These calculated values have been blurred a little, so none is exact

α-Al2O3, one Y atom in place of a host Al atom immediately neighbouring N substituting for O | approximate HSE06 | +1/0 ionization level above the VBM: 1.69 eV
monoclinic ZrO2, lanthanum replacing a zirconium atom | approximate HSE06 (remark: the host may rearrange around La_Zr(+1)) | transition level above valence band (+1/0): 0.56 eV
silicon, Ga on Si's site next to Se on Si's site | approximate HSE06 | +1/0 level, VBM-referenced: 1.09 eV
monoclinic HfO2, Sc on Hf's site next to interstitial H | approximate HSE06 | transition level for +1/0 relative to the VBM: 0.43 eV
hexagonal La2O3 in P-3m1, hafnium replacing a lanthanum atom | approximate HSE06 | transition level for +1/-1 relative to the VBM: 5.39 eV
MgO in Fm-3m, substitutional Ti on the Mg site with Li occupying one Mg site as its nearest neighbour | approximate HSE06 | (+1/0) level measured from the valence band maximum: 3.65 eV
c-In2O3, interstitial F | approximate HSE06 (remark: F_i(+1) can rearrange into a lower defect; F_i can rearrange into a lower defect) | ε(+1/0) − E_V: -0.05 eV
β-Ga2O3, Li_Ga-H_i pair | approximate HSE06 | +1/0 ionization level above the VBM: 0.97 eV
zinc-blende GaP, N_P-Si_Ga complex | approximate HSE06 | location of ε(+1/0) above the valence band edge: 1.6 eV
wurtzite GaN in P63mc, O substituting for N adjacent to O on the N sublattice | approximate HSE06 | transition level for +2/0 relative to the VBM: 2.69 eV
4H-SiC in P63mc, first-neighbour pair formed by substitutional F on the C site and the As-on-Si substitution | approximate HSE06 | +1/0 ionization level above the VBM: 2.39 eV
β-Si3N4, vacancy on the N sublattice next to the O-on-N substitution | approximate HSE06 (remark: O_N–v_N(-2) has rearranged away from the named sites) | -1/-2 level relative to the VBM: 4.16 eV
hexagonal BN, Si_B substitutional defect next to the Mg-on-B substitution | approximate HSE06 (remark: the host may rearrange around Mg_B–Si_B(-1); the host may rearrange around Mg_B–Si_B(-2)) | -1/-2 level, VBM-referenced: 4.77 eV
bulk 2H-MoS2, O_S-V_Mo pair | approximate HSE06 (remark: O_S–v_Mo(-3) may not be converged; at or just beyond a band edge in HSE06) | -2/-3 level, VBM-referenced: 1.19 eV
low quartz (SiO2), complex of an Al_Si substitution and substitutional carbon on the oxygen sublattice | approximate HSE06 (remark: Al_Si–C_O(+3) may not be converged) | transition level above valence band (+3/+1): 1.91 eV
wurtzite AlN, Li on Al's site next to Mg on Al's site | approximate HSE06 | position of the +1/0 level above the VBM: 0.18 eV
HfZrO4 in Pc, complex of yttrium replacing a hafnium atom and an Y_Zr substitution, an ordered alloy | approximate HSE06 (remark: the host may rearrange around Y_Hf–Y_Zr(+1)) | transition level above valence band (+1/0): 0.42 eV